compound & symmetry & theory & adsorption energy of OH by RPBE [eV] \\
\hline
Tl2CrO6 (10-10) surface & P321 & ML-RPBE & 1.58 \\